Estimates from a network trained on simulations (not first-principles results)

Ti3AlC(100) [Pm-3m] covered by WSi2(001) [I4/mmm] by ML-r²SCAN+rVV10 (remark: this method failed a lab check) → ideal work of separation (W_sep) 3.9 J/m^2
MoS2(0001) [P6_3/mmc] covered by Ca4Sb2O(001) [I4/mmm] by ML-r²SCAN+rVV10 (remark: this method failed a lab check) → ideal work of separation (W_sep) 0.4 J/m^2
Pd2Si(10-10) [P-62m] covered by Pd(111) [Fm-3m], coincidence cell 4 by ML-r²SCAN+rVV10 (remark: this method failed a lab check) → ideal work of separation (W_sep) 3.8 J/m^2
Bi(01-15) [R-3m] covered by LaYO3(110) [Pnma], coincidence cell 2 by ML-r²SCAN+rVV10 (remark: this method failed a lab check) → ideal work of separation (W_sep) 0.6 J/m^2